Task: estimate the ML-r2SCAN meta-GGA result for Sr2RhVO6 (strontium rhodium vanadium oxide) (#14).
Answer: electron effective mass 0.8 electron masses

Task: estimate the ML-r2SCAN meta-GGA result for Cl2Nb4O17Sb4Sr2 (#2).
Answer: electron effective mass 1.3 electron masses

Q: What does ML-r2SCAN meta-GGA give for AlGa4La2LuO12 (#73)?
A: The electron effective mass is 0.4 electron masses.

Task: estimate the ML-r2SCAN+U result for Sr7Zn4O13 (strontium zinc oxide) (#14).
Answer: electron effective mass 1.3 electron masses

Task: estimate the ML-r2SCAN+U result for F4Lu3MgO4 (#6).
Answer: electron effective mass 6 electron masses

Q: What does ML-r2SCAN+rVV10 give for C13H11YNO7 (P-1)?
A: The electron effective mass is 10 electron masses.

Task: estimate the ML-r2SCAN+rVV10 result for CsNpTe2 (cesium neptunium telluride) (#194).
Answer: electron effective mass 0.4 electron masses

Task: estimate the ML-r2SCAN+U result for Mg2Ti3O8 (magnesium titanium oxide) (#12).
Answer: electron effective mass 1.8 electron masses

Q: What does ML-r2SCAN+rVV10 give for BaPuS3 (barium plutonium sulfide) (#62)?
A: The electron effective mass is 6 electron masses.

Q: What does ML-r2SCAN+rVV10 give for AsCd2GaS2 (#156)?
A: The electron effective mass is 0.11 electron masses.

Q: What does ML-r2SCAN+rVV10 give for Br6Pb4Se (#8)?
A: The electron effective mass is 0.5 electron masses.

Q: What does ML-r2SCAN+rVV10 give for Hg(PF6)Br (P1)?
A: The electron effective mass is 0.7 electron masses.

Q: What does ML-r2SCAN meta-GGA give for BaCa3Zn4SnF18 (R32)?
A: The electron effective mass is 1.1 electron masses.

Task: estimate the ML-r2SCAN+rVV10 result for AlRhF6 (C2/m).
Answer: electron effective mass 3 electron masses

Q: What does ML-r2SCAN+U+rVV10 give for BaBr4Cl4Co2Ra (#141)?
A: The electron effective mass is 28 electron masses.

Q: What does ML-r2SCAN meta-GGA give for CeHf7O16 (cerium hafnium oxide) (#225)?
A: The electron effective mass is 20 electron masses.

Task: estimate the ML-r2SCAN meta-GGA result for CdNiNpS3 (Cmcm).
Answer: electron effective mass 3 electron masses

Task: estimate the ML-r2SCAN+rVV10 result for BiCu2Ge8I5Li12N4 (#2).
Answer: electron effective mass 0.4 electron masses

Task: estimate the ML-r2SCAN, without spin-orbit coupling, over all directions result for Ag2BiO4 (silver bismuth oxide) (#15).
Answer: electron effective mass 2.2 electron masses

Q: What does ML-r2SCAN meta-GGA give for Ca3ScRhO6 (R-3c)?
A: The electron effective mass is 6 electron masses.

Q: What does ML-r2SCAN meta-GGA give for Gd4K2Na2Nb2O13 (#15)?
A: The electron effective mass is 11 electron masses.

Q: What does ML-r2SCAN+rVV10 give for Ac2CdBr7Cl (P-1)?
A: The electron effective mass is 0.6 electron masses.

Q: What does ML-r2SCAN meta-GGA give for AlBiGe6O16 (#59)?
A: The electron effective mass is 0.3 electron masses.

Task: estimate the ML-r2SCAN+U result for La2Si2Te7 (C2/m).
Answer: electron effective mass 0.6 electron masses